Machine-learning estimates, not calculations

Within surrogate r²SCAN+rVV10, tetragonal TiAl3(112) grown on cubic antiperovskite K3AuO(100) (remark: this method failed a lab check: work of separation) is found to have an interface separation energy of 0.9 J/m².
Within surrogate r²SCAN+rVV10, tetragonal Hf3Si2(100) grown on ζ-Fe2N-type W2C(101) is found to have an interface separation energy of 4.7 J/m².
Within surrogate r²SCAN+rVV10, TaN(11-20) [P-62m] grown on hexagonal Ti(10-10) is found to have an interface separation energy of 5.4 J/m².
Within surrogate r²SCAN+rVV10, WC-type ZrTe(10-10) grown on cubic Laves phase YPt2(100) is found to have an interface separation energy of 1.5 J/m².